These calculated values have been blurred a little, so none is exact.

Checked the approximate r²SCAN energy at the Ga site in bulk Al0.25Ga0.75As relative to the main interface site for Ge in place of Al or Ga at the interface of Al0.25Ga0.75As on GaAs(001) (1.56×10¹⁴ per cm²) and got about -0.02 eV.
[approximate HSE] The energy on the Ge site in the first atomic layer of Si0.5Ge0.5 relative to the main interface site for the Si0.5Ge0.5/Ge(001) heterojunction with an interfacial Ge or Si atom replaced by Sb (sheet concentration of 1.55×10¹⁴ atoms/cm²) (remark: the alloy is an ordered stand-in) is 0.04 eV.
For manganese sitting on gallium or indium sites where the In0.25Ga0.75As layer meets the underlying GaAs(001) (sheet concentration of 1.56×10¹⁴ atoms/cm²), the E_rel (Ga site, In0.25Ga0.75As atomic layer 2, main interface site = 0) at the approximate HSE level of theory is 0.01 eV.
What does approximate r²SCAN give for the energy at the substitutional site in the sixth Si atomic layer relative to the main interface site of a substitutional In impurity (Ge or Si site) at the Si0.75Ge0.25-on-Si(001) interface (sheet concentration of 1.69×10¹⁴ atoms/cm²) (remark: the alloy is an ordered stand-in)? 0.12 eV.
The approximate r²SCAN value of the energy at the substitutional site in the sixth Si atomic layer relative to the main interface site for C in place of Ge or Si at the interface of Ge on Si(111) (1.95×10¹⁴ per cm²) is about 0.06 eV.
The energy at the substitutional site in the third Si atomic layer relative to the main interface site for S incorporated on Ge or Si sites at the boundary between the Ge layer and the underlying Si(001) (sheet concentration of 1.69×10¹⁴ atoms/cm²), according to approximate HSE, is 0.01 eV.
We consider a substitutional C impurity (Ge or Si site) at the Si0.5Ge0.5-on-Si(001) interface (sheet concentration of 1.69×10¹⁴ atoms/cm²) (remark: the alloy is an ordered stand-in), for which the approximate r²SCAN energy with respect to the main interfacial site when replacing Si in the silicon interior is 0.08 eV.
With exchange and correlation described by approximate r²SCAN, the energy at the P site in bulk InP relative to the main interface site for nitrogen sitting on arsenic or phosphorus sites where the In0.5Ga0.5As layer meets the underlying InP(001) (sheet concentration of 1.43×10¹⁴ atoms/cm²) is about 0.0 eV.
